Task: estimate the ML-HSE06 with spin–orbit coupling result for Zn0.8125Cd0.1875S0.4375Se0.5625/AlAs0.3125P0.6875 on GaAs(001) (remark: this method failed a lab check).
Answer: VBO (Zn₀.₈₁₂₅Cd₀.₁₈₇₅S₀.₄₃₇₅Se₀.₅₆₂₅ − AlAs₀.₃₁₂₅P₀.₆₈₇₅) -0.43 eV

Task: estimate the ML-r²SCAN result for a Pb₃Zn/amorphous HfSiO₄ gate stack (remark: a learned potential made the glass; this method failed a lab check).
Answer: EWF 4.22 eV

Q: What does ML-r²SCAN give for orthorhombic HoBiO₃ (Pbcn, orthorhombic)?
A: The electronic contribution to the dielectric constant is 4.84.

Task: estimate the ML-r²SCAN result for monoclinic Pd₈Si₂Sb (C2/m, monoclinic).
Answer: formation energy from the elements -0.54 eV/atom